Q: What does ML-HSE06 hybrid DFT give for non-crystalline As0.37S0.34Se0.21Ga0.08 (remark: a learned potential made the glass)?
A: The estimated gap without tail states is 2.23 eV.

Task: estimate the ML-r2SCAN meta-GGA result for an isolated Y solute atom in bcc germanium.
Answer: heat of solution from its element -0.46 eV

Task: estimate the ML-r2SCAN meta-GGA result for Y2Pt2Zn (space group Immm).
Answer: formation energy -1.12 eV/atom

Q: What does ML-r2SCAN+rVV10 give for monolayer SnSe2 supported on W(111)?
A: The unrelaxed work of separation is 6.38 J/m².

Task: estimate the ML-GGA-PBEsol result for DyTa4C2N2 (space group Cmcm, orthorhombic) (remark: 4f levels left out).
Answer: estimated band gap 0.00 eV

Q: What does ML-r2SCAN+U give for CoSeSO3 (space group P2_12_12, orthorhombic)?
A: The bulk modulus is 39.8 GPa.

Q: What does ML-r2SCAN meta-GGA give for CrWN2 (space group P-3m1, trigonal)?
A: The plasma frequency is 2.82 eV.

Task: estimate the ML-r2SCAN meta-GGA result for RuPt/a-ZrO2 (remark: a learned potential made the glass).
Answer: unrelaxed work of separation 1.80 J/m²

Q: What does ML-r2SCAN meta-GGA give for an In3Ir(111) slab (space group Fm-3m, cubic)?
A: The surface energy is 0.58 J/m2.

Task: estimate the ML model of a dielectric-dependent hybrid + spin-orbit coupling result for the β-Al0.75In0.5Ga0.75O3/β-AlGaO3 heterojunction on a (−201) β-Al0.75In0.5Ga0.75O3 substrate (remark: this method failed a lab check).
Answer: electron barrier from the first layer into the second 0.44 eV

Task: estimate the ML-r2SCAN meta-GGA result for BaNiTi2Ge2O10 (space group P2_1, monoclinic).
Answer: hole mass 8.8 m_e

Task: estimate the ML-r2SCAN with HSE06 band edges result for TiNi3 on In2AsP(001) (remark: this method failed a lab check).
Answer: electron barrier -0.01 eV

Q: What does ML-r2SCAN+rVV10 give for a ZnGa2HfS6(101) slab (space group I4_1/amd, tetragonal)?
A: The ionization potential is 5.97 eV.

Q: What does ML-r2SCAN meta-GGA give for KYbP2O7 (space group P2_1/c, monoclinic)?
A: The shear modulus is 29.1 GPa.

Task: estimate the ML-r2SCAN+rVV10 result for the Nb(110) (Im-3m)/Ba3P4(110) (Fdd2) interface (remark: this method failed a lab check).
Answer: work of separation 2.35 J/m²

Q: What does ML-r2SCANh give for Ca6As2PN (space group Imma, orthorhombic)?
A: The formation energy is -1.30 eV/atom.

Q: What does ML-r2SCAN meta-GGA give for Y/InP(001)?
A: The interface energy is -3.67 J/m².

Task: estimate the ML-r2SCAN meta-GGA result for CaGaO(BO3) (space group Pnma, orthorhombic).
Answer: static dielectric constant 9.2

Task: estimate the ML-r2SCAN+rVV10 result for non-crystalline Hf0.45Ta0.38Ba0.17Ox (remark: a learned potential made the glass).
Answer: Young's modulus 97 GPa

Task: estimate the ML-r2SCAN+rVV10 with HSE06 band edges result for a NiAs(10-10) (P6_3/mmc)/AlInAs2(100) (P-4m2) [zincblende (110)] stack (remark: this method failed a lab check).
Answer: electron barrier 0.65 eV

Q: What does ML-r2SCAN+rVV10 give for Nb(110) in contact with fluorite-type BaF2(110) (remark: this method failed a lab check)?
A: The work of separation is 0.62 J/m².

Q: What does ML-r2SCAN meta-GGA give for Lu3Co (space group Pnma, orthorhombic)?
A: The formation energy is -0.10 eV/atom.

Q: What does ML-r2SCAN meta-GGA give for TlScHfTiO6 (space group R3m)?
A: The bulk modulus is 136 GPa.

Task: estimate the ML-r2SCAN with HSE06 band edges result for a vacancy on the copper sublattice in Cu2CdGeS4 (copper cadmium germanium sulfide) (space group Pmn2_1, orthorhombic) (in the growth that favours it most) (remark: further charges may be stable).
Answer: formation energy with Fermi level in mid gap 0.20 eV